Surrogate-model predictions

compound  theory  remark  work of separation [J m-2]
Zr-terminated SrZrO3 (101) with a Ni (111) overlayer  ML-r2SCAN+rVV10  this method failed a lab check: a work of adhesion's change between two substrates  1.6
Ti-terminated TiB2 (0001) with an Au (001) overlayer  ML-r2SCAN+rVV10  this method has passed no lab check, and failed one on pairs that react  4.4
Sn (110)/MoSi2 (001) junction  ML-r2SCAN+rVV10  -  1.6
BiOBr (001)/LiF (100) junction  ML-r2SCAN+rVV10  -  0.2
LaOBr (001)/Ba2ZnO3 (001) junction  ML-r2SCAN+rVV10  -  0.3
Be(0001) on Li2O(110) (antifluorite structure)  ML-r2SCAN+rVV10  this method failed a lab check: a work of adhesion's change between two substrates  1.6
Pmmn Cu3Sn(100) on P4/mmm TiAl(101)  ML-r2SCAN+rVV10  -  3.3
Cmcm Pd3Te2(010) on Pm-3m ZrIr3(100)  ML-r2SCAN+rVV10  -  3.4
I4/m Ti5Te4(100) on Fm-3m SrO(100)  ML-r2SCAN+rVV10  this method failed a lab check: work of separation  0.3
SrAg5 (0001)/SrIn2P2 (0001) junction  ML-r2SCAN+rVV10  this method failed a lab check: work of separation  1.9
Ni3P (110)/CoSi2 (110) junction  ML-r2SCAN+rVV10  -  3.1
Cu2O (110)/ZrSe3 (001) junction  ML-r2SCAN+rVV10  -  0.8
Cmcm Hf3AlN(010) on P63/mmc Co(0001)  ML-r2SCAN+rVV10  -  4.5
La2SiO5 (−101) with a Sr (111) overlayer  ML-r2SCAN+rVV10  this method failed a lab check: a work of adhesion's change between two substrates  0.8
GaAs (110)/TlBiTe2 (01-12) junction  ML-r2SCAN+rVV10  -  0.6
Ca2V2O7 (100)/OsAl2 (001) junction  ML-r2SCAN+rVV10  -  2.4
Pnma BiCuS2(001) on C2/m Sb2AsS2(20-1)  ML-r2SCAN+rVV10  -  0.4
HfB2 (10-11)/NbRu (101) junction  ML-r2SCAN+rVV10  -  5.2
CuAl (11-2)/Hf3Ge2 (110) junction  ML-r2SCAN+rVV10  -  3.4
Be (10-10)/Pt (100) junction  ML-r2SCAN+rVV10  -  5.4
HoN (100)/OsSb2 (101) junction  ML-r2SCAN+rVV10  -  1.4
MgRh2O4 (111)/Na2PtO2 (011) junction  ML-r2SCAN+rVV10  -  2
Zr(0001) on Ta-ended Ta2B(001) (CuAl2 structure)  ML-r2SCAN+rVV10  this method has passed no lab check, and failed one on pairs that react  4
TiRu (110)/VNi3 (101) junction  ML-r2SCAN+rVV10  -  4.9